* SrSnO3/PbHfO3 on BaSnO3(001): an ML model of a dielectric-dependent hybrid+SOC (remark: this method failed a lab check) electron barrier from SrSnO3 into PbHfO3 0.79 eV
* junction between Ba0.5Sr0.5ZrO3 and KTa0.5Nb0.5O3 (substrate: CaZr0.75Ti0.25O3(001)): an ML model of a dielectric-dependent hybrid+SOC (remark: this method failed a lab check) electron barrier from Ba0.5Sr0.5ZrO3 into KTa0.5Nb0.5O3 -1.87 eV
* junction between KNb0.5Sb0.5O3 and LaSc0.5Lu0.5O3 (substrate: NaNbO3(001)): an ML model of a dielectric-dependent hybrid+SOC (remark: this method failed a lab check) electron barrier from KNb0.5Sb0.5O3 into LaSc0.5Lu0.5O3 2.28 eV
* junction between CaTiO3 and CaZr0.5Ti0.5O3 (substrate: LaAlO3(001)): an ML model of a dielectric-dependent hybrid+SOC (remark: this method failed a lab check) electron barrier from CaTiO3 into CaZr0.5Ti0.5O3 0.67 eV
* junction between β-Al0.75Ga1.25O3 and β-Al1.25In0.5Ga0.25O3 (substrate: β-Al0.5Ga1.5O3(−201)): an ML model of a dielectric-dependent hybrid+SOC (remark: this method failed a lab check) electron barrier from β-Al0.75Ga1.25O3 into β-Al1.25In0.5Ga0.25O3 -0.03 eV
* Ba0.5Sr0.5Sn0.5Ge0.5O3/Ba0.5Sr0.5TiO3 on SrTiO3(001): an ML model of a dielectric-dependent hybrid+SOC (remark: this method failed a lab check) electron barrier from Ba0.5Sr0.5Sn0.5Ge0.5O3 into Ba0.5Sr0.5TiO3 1.05 eV
* junction between Sr0.5Pb0.5ZrO3 and PbZrO3 (substrate: Ba0.5Sr0.5ZrO3(001)): an ML model of a dielectric-dependent hybrid+SOC (remark: this method failed a lab check) electron barrier from Sr0.5Pb0.5ZrO3 into PbZrO3 -0.88 eV
* junction between β-Al0.25In0.25Ga1.5O3 and β-In0.25Ga1.75O3 (substrate: β-Al0.75Ga1.25O3(001)): an ML model of a dielectric-dependent hybrid+SOC (remark: this method failed a lab check) electron barrier from β-Al0.25In0.25Ga1.5O3 into β-In0.25Ga1.75O3 -0.18 eV
* junction between Ca0.5Pb0.5TiO3 and Sr0.5Ca0.5TiO3 (substrate: SrZr0.75Sn0.25O3(001)): an ML model of a dielectric-dependent hybrid+SOC (remark: this method failed a lab check) electron barrier from Ca0.5Pb0.5TiO3 into Sr0.5Ca0.5TiO3 0.14 eV
* junction between KNbO3 and KTa0.5Nb0.5O3 (substrate: PbTiO3(001)): an ML model of a dielectric-dependent hybrid+SOC (remark: this method failed a lab check) electron barrier from KNbO3 into KTa0.5Nb0.5O3 0.28 eV
* junction between Sr0.5Pb0.5HfO3 and LaScO3 (substrate: BaSn0.5Ge0.5O3(001)): an ML model of a dielectric-dependent hybrid+SOC (remark: this method failed a lab check) electron barrier from Sr0.5Pb0.5HfO3 into LaScO3 1.32 eV
* junction between β-Al1.5In0.5O3 and β-Ga2O3 (substrate: β-AlGaO3(010)): an ML model of a dielectric-dependent hybrid+SOC (remark: this method failed a lab check) electron barrier from β-Al1.5In0.5O3 into β-Ga2O3 -0.78 eV
* β-Al1.25Ga0.75O3/β-In0.25Ga1.75O3 on β-Al0.5Ga1.5O3(001): an ML model of a dielectric-dependent hybrid+SOC (remark: this method failed a lab check) electron barrier from β-Al1.25Ga0.75O3 into β-In0.25Ga1.75O3 -1.35 eV
* SrTiO3/LaInO3 on Ba0.5Pb0.5Hf0.75Ge0.25O3(001): an ML model of a dielectric-dependent hybrid+SOC (remark: this method failed a lab check) electron barrier from SrTiO3 into LaInO3 1.35 eV
* junction between β-Al0.5In0.25Ga1.25O3 and β-Al1.5In0.25Ga0.25O3 (substrate: β-Ga2O3(010)): an ML model of a dielectric-dependent hybrid+SOC (remark: this method failed a lab check) electron barrier from β-Al0.5In0.25Ga1.25O3 into β-Al1.5In0.25Ga0.25O3 0.74 eV
* junction between SrHf0.75Ti0.25O3 and Sr0.5Pb0.5HfO3 (substrate: SrHfO3(001)): an ML model of a dielectric-dependent hybrid+SOC (remark: this method failed a lab check) electron barrier from SrHf0.75Ti0.25O3 into Sr0.5Pb0.5HfO3 0.45 eV
* junction between SrHf0.25Ti0.75O3 and Na0.5Ag0.5TaO3 (substrate: SrGeO3(001)): an ML model of a dielectric-dependent hybrid+SOC (remark: this method failed a lab check) electron barrier from SrHf0.25Ti0.75O3 into Na0.5Ag0.5TaO3 0.15 eV
* junction between LaSc0.75Y0.25O3 and SrTiO3 (substrate: SrHfO3(001)): an ML model of a dielectric-dependent hybrid+SOC (remark: this method failed a lab check) electron barrier from LaSc0.75Y0.25O3 into SrTiO3 -2.66 eV
* junction between SrTiO3 and LaYO3 (substrate: PbZrO3(001)): an ML model of a dielectric-dependent hybrid+SOC (remark: this method failed a lab check) electron barrier from SrTiO3 into LaYO3 3.16 eV
* junction between CaSn0.5Ge0.5O3 and BiGaO3 (substrate: SrTiO3(001)): an ML model of a dielectric-dependent hybrid+SOC (remark: this method failed a lab check) electron barrier from CaSn0.5Ge0.5O3 into BiGaO3 0.14 eV
* PbZr0.25Ti0.75O3/LaGa0.5Sc0.5O3 on NdGaO3(001): an ML model of a dielectric-dependent hybrid+SOC (remark: this method failed a lab check) electron barrier from PbZr0.25Ti0.75O3 into LaGa0.5Sc0.5O3 3.13 eV
* junction between Ba0.5Sr0.5TiO3 and NaTaO3 (substrate: NdScO3(001)): an ML model of a dielectric-dependent hybrid+SOC (remark: this method failed a lab check) electron barrier from Ba0.5Sr0.5TiO3 into NaTaO3 0.37 eV
* junction between KTaO3 and Ba0.5Ca0.5HfO3 (substrate: PbSnO3(001)): an ML model of a dielectric-dependent hybrid+SOC (remark: this method failed a lab check) electron barrier from KTaO3 into Ba0.5Ca0.5HfO3 2.02 eV
* KTa0.25Nb0.75O3/PbTiO3 on BaZrO3(001): an ML model of a dielectric-dependent hybrid+SOC (remark: this method failed a lab check) electron barrier from KTa0.25Nb0.75O3 into PbTiO3 0.18 eV
* BaZrO3/La0.5Y0.5ScO3 on BaTiO3(001): an ML model of a dielectric-dependent hybrid+SOC (remark: this method failed a lab check) electron barrier from BaZrO3 into La0.5Y0.5ScO3 1.50 eV
* junction between β-In0.5Ga1.5O3 and β-In0.25Ga1.75O3 (substrate: β-Al0.75In0.5Ga0.75O3(010)): an ML model of a dielectric-dependent hybrid+SOC (remark: this method failed a lab check) electron barrier from β-In0.5Ga1.5O3 into β-In0.25Ga1.75O3 0.21 eV
* junction between BiAl0.75Y0.25O3 and KTa0.5Nb0.5O3 (substrate: Y0.5Bi0.5ScO3(001)): an ML model of a dielectric-dependent hybrid+SOC (remark: this method failed a lab check) electron barrier from BiAl0.75Y0.25O3 into KTa0.5Nb0.5O3 -0.38 eV
* La0.5Bi0.5Al0.25Sc0.75O3/SrSnO3 on La0.5Y0.5ScO3(001): an ML model of a dielectric-dependent hybrid+SOC (remark: this method failed a lab check) electron barrier from La0.5Bi0.5Al0.25Sc0.75O3 into SrSnO3 -0.75 eV
* junction between β-Al0.25Ga1.75O3 and β-Al0.25In0.5Ga1.25O3 (substrate: β-Ga2O3(−201)): an ML model of a dielectric-dependent hybrid+SOC (remark: this method failed a lab check) electron barrier from β-Al0.25Ga1.75O3 into β-Al0.25In0.5Ga1.25O3 -0.22 eV
* junction between K0.5Ag0.5Ta0.5Nb0.5O3 and Sr0.5Pb0.5TiO3 (substrate: SrSn0.5Ti0.5O3(001)): an ML model of a dielectric-dependent hybrid+SOC (remark: this method failed a lab check) electron barrier from K0.5Ag0.5Ta0.5Nb0.5O3 into Sr0.5Pb0.5TiO3 0.26 eV
* junction between Na0.5Ag0.5TaO3 and Sr0.5Ca0.5Sn0.25Ti0.75O3 (substrate: K0.5Na0.5TaO3(001)): an ML model of a dielectric-dependent hybrid+SOC (remark: this method failed a lab check) electron barrier from Na0.5Ag0.5TaO3 into Sr0.5Ca0.5Sn0.25Ti0.75O3 -0.09 eV
* β-Al1.5Ga0.5O3/β-Ga2O3 on β-Ga2O3(010): an ML model of a dielectric-dependent hybrid+SOC (remark: this method failed a lab check) electron barrier from β-Al1.5Ga0.5O3 into β-Ga2O3 -1.45 eV